## NaLi8InBi2O12 (space group P1)
ML-r²SCAN results
electron effective mass: 0.74 electron masses

## (31-1)-oriented KPb4Se5 surface (space group C2/m)
ML-r2SCAN+rVV10 results
surface energy: 0.34 J/m²

## amorphous As32Te48Se20
ML-r2SCAN+rVV10 results
remark: a learned potential made the glass
density: 5.18 g/cm³

## non-crystalline Zn0.45Si0.39W0.13Ge0.03O1.68
ML-r2SCAN with HSE06's shift results
remark: a learned potential made the glass; this method failed a lab check
estimated Tauc gap: 4.50 eV